AgInCs2Br3Cl3 (P4/nbm, #125) by ML-HSE06, on the structure from r2SCAN => high-frequency dielectric constant (HSE06) 3.41
SrK2F4(110) (Pbam, #55) by ML-r2SCAN => VBM depth below vacuum 6.30 eV